| crystal | space group | method | elastic modulus c66 [GPa] |
|---|---|---|---|
| Bi2TeMo2SeO18 | Pc | ML-r²SCAN | 29 |
| MnSiB | C2/m | ML-r²SCAN | 194 |
| C9H11Cu2N15 | P-1 | ML-r²SCAN+rVV10 | 7 |
| Sc6Co2Ag2Te3 | Fmmm | ML-r²SCAN | 39 |